Learned estimates of DFT results for real and hypothetical materials (not first-principles results).

We ran ML-r²SCAN+rVV10 on trigonal EuMg2As2 (P-3m1) and found that its permittivity at 633 nm (ε2) is 1.8. When monoclinic Ag3Fe2Sn2 (C2/m) is calculated with ML-r2SCAN, the permittivity at 633 nm (ε2) is 22.5. When Y3Sr3Sn2 (Cmcm) is calculated with ML-r2SCAN, the permittivity at 633 nm (ε2) is 14.5. When trigonal BaMgIn2Co2 (P-3m1) is calculated with ML-r2SCAN, the permittivity at 633 nm (ε2) is 17.0. We ran ML-r2SCAN on rhombohedral YGa9Zn2 (R-3m) and found that its permittivity at 633 nm (ε2) is 32.1. When tetragonal PtSb2 (I41/amd) is calculated with ML-r2SCAN, the permittivity at 633 nm (ε2) is 30.2. When cubic LaNi4Pt (F-43m) is calculated with ML-r2SCAN, the permittivity at 633 nm (ε2) is 24.4. When rhombohedral YHf3Sc8AlGa3Pt16 (R-3m) is calculated with ML-r2SCAN, the permittivity at 633 nm (ε2) is 13.3.